Machine-learning estimates, not calculations

[ML-estimated r²SCAN+rVV10] hexagonal Cd(0001) covered by cubic Ir(110): ideal work of separation (W_sep) = 3.22 J m-2